## melt-quenched amorphous Ge₀.₅₉Sr₀.₃₂Al₀.₀₉Ox
an ML model of a learned potential results
dens.: 3.9 g/cc

## Hf₂Sc₁₂Ti₁₀In₁₇ in R-3
ML-r²SCAN results
plasma energy ħω_p: 1.4 eV

## ordered Mo₀.₅W₀.₅AlB in Amm2
ML-r²SCAN results
plasma energy ħω_p: 3.3 eV

## Al₀.₉Zr₀.₁O₁.₁₃N₀.₂₈/GaAs heterojunction
ML-r²SCAN with hybrid band edges results
remark: a learned potential made the glass; this method failed a lab check
conduction band offset (CBO, Al₀.₉Zr₀.₁O₁.₁₃N₀.₂₈ minus GaAs): 2.0 eV

## MgS0.75Se0.125Te0.125/In0.375Al0.5Ga0.125P on GaAs0.9375Sb0.0625(001)
ML-HSE06+SOC results
remark: this method failed a lab check
valence band offset of MgS₀.₇₅Se₀.₁₂₅Te₀.₁₂₅ with respect to In₀.₃₇₅Al₀.₅Ga₀.₁₂₅P: -0.8 eV

## cubic Ar(100) on cubic MgAl₂O₄(100)
ML-r²SCAN+rVV10 with HSE06 band edges results
valence band offset of Ar with respect to MgAl₂O₄: -2.5 eV

## melt-quenched amorphous Ta₀.₅Zn₀.₂₅Na₀.₂₅Ox
ML-r²SCAN+rVV10 results
remark: a learned potential made the glass
Young's modulus of elasticity: 77 GPa

## MnSe in F-43m, selenium-on-manganese antisite defect (Se_Mn)
ML-DD-RSH-CAM results
remark: further charges may be stable
ε(+/0) − E_v: 1.1 eV